Machine-learning estimates, not calculations

At the ML-r2SCAN+rVV10 level, cubic NaF (100) with a monoclinic Sc$_{2}$Si$_{2}$O$_{7}$ (110) overlayer shows a work of interfacial separation of 0.82 J m-2.
At the ML-r2SCAN+rVV10 level, CuAu-type NbIr (101) with a cubic Ir (111) overlayer shows a work of interfacial separation of 5.18 J m-2.
According to ML-r2SCAN+rVV10, α-GaF$_{3}$ (0001) with a rhombohedral IrF$_{3}$ (0001) overlayer has a work of interfacial separation of 2.89 J m-2.
According to ML-r2SCAN+rVV10, tetragonal Y$_{2}$BiO$_{2}$ (103) with a cubic TiW (111) [bcc (111)] overlayer has a work of interfacial separation of 2.12 J m-2.
According to ML-r2SCAN+rVV10, P63/mmc Ti2AlN(0001) on Pm-3m NiAl(110) has a work of interfacial separation of 4.55 J m-2.
According to ML-r2SCAN+rVV10, zinc-blende AgI (110) with a tetragonal PdS (101) overlayer has a work of interfacial separation of 1.03 J m-2.
According to ML-r2SCAN+rVV10, cubic KCl (110) with a chalcopyrite AgAlTe$_{2}$ (110) overlayer has a work of interfacial separation of 0.53 J m-2.
At the ML-r2SCAN+rVV10 level, cubic Laves phase LuIr$_{2}$ (100) with a tetragonal WSi$_{2}$ (110) overlayer shows a work of interfacial separation of 3.91 J m-2.
According to ML-r2SCAN+rVV10, Fm-3m Pt(100) on I222 Ag2BaSnSe4(010) (remark: this method failed a lab check: work of separation) has a work of interfacial separation of 2.1 J m-2.
According to ML-r2SCAN+rVV10, rhombohedral RbLaO$_{2}$ (10$\bar{1}$4) with a tetragonal ZrH$_{2}$ (101) overlayer (remark: this method failed a lab check: work of separation) has a work of interfacial separation of 0.6 J m-2.
According to ML-r2SCAN+rVV10, cubic BaZrO$_{3}$ (100) with a B1 ErAs (100) overlayer (remark: this method failed a lab check: work of separation) has a work of interfacial separation of 1.58 J m-2.
According to ML-r2SCAN+rVV10, tetragonal BaNb$_{4}$O$_{6}$ (001) with a tetragonal FePd (001) overlayer has a work of interfacial separation of 2.79 J m-2.
At the ML-r2SCAN+rVV10 level, a film of Al (111) on MnP-type PtSi (111) (remark: this method has passed no lab check, and failed one on pairs that react) shows a work of separation (WoS) of 2.51 J m-2.
At the ML-r2SCAN+rVV10 level, cubic NaBr (100) with a tetragonal TaAs (101) overlayer (remark: this method failed a lab check: work of separation) shows a work of interfacial separation of 0.3 J m-2.
According to ML-r2SCAN+rVV10, monoclinic HfSe$_{3}$ (001) with a body-centered cubic W (111) overlayer (remark: this method failed a lab check: work of separation) has a work of interfacial separation of 2.58 J m-2.
According to ML-r2SCAN+rVV10, zircon-type ZrSiO$_{4}$ (100) with a tetragonal NbP (101) overlayer (remark: this method failed a lab check: work of separation) has a work of interfacial separation of 1.44 J m-2.